Values estimated by a neural network for materials that may not exist

With ML-HSE06, we obtain for Mg6BiAl(BO3)6(10-11) [R-3] (from the bulk band edges) an ionization potential of 7.76 eV.
Calculations on CoSi2 on BAs(001) with ML-r2SCAN yield an interface energy of 1.48 J/m².
Calculations on Ba5W3O14 [P1] with ML-r2SCAN yield a hole mass of 11.8 m_e.
With ML-r²SCAN+rVV10, we obtain for Ba2YBiO6 [R-3] an electron effective mass of 0.58 m_e.
With ML-HSE06, we obtain for amorphous GeAsTeSe (atomic ratio Ge:As:Te:Se = 8:33:12:47) (remark: a learned potential made the glass) a predicted gap without tail states of 2.01 eV.
With ML-r²SCAN with HSE06's shift, we obtain for amorphous Nb8.8W8.5Al8.2Hf4.9O69.6 (remark: a learned potential made the glass; this method failed a lab check) a predicted Tauc gap of 4.20 eV.
With ML-r²SCAN+rVV10 with HSE06 band edges, we obtain for Au(111)/TiO2-terminated SrTiO3(001) an electron barrier of 0.87 eV.
Calculations on CsBS3O11 [P2_1/c] with ML-r2SCAN yield a hole mass of 29.9 m_e.
With an ML model of the study of adsorption in HSE06+D4 (starting from r²SCAN's structures), we obtain for the (010) surface plane of stannous metaphosphate (SnP2O6) [P2_1/c] an adsorption energy of OH by HSE06+D4 of 1.29 eV.
Calculations on Fr3CsCe2Se4Cl4 [Cc] with ML-r²SCAN+rVV10 yield a hole mass of 3.3 m_e.
Calculations on BaFe2S4(111) [P4/nbm] with ML-r²SCAN+rVV10 yield an ionization potential of 5.39 eV.
Calculations on a dilute Hf solute in Pd [Pm-3n] with ML-r2SCAN yield a heat of solution from its element of -3.78 eV.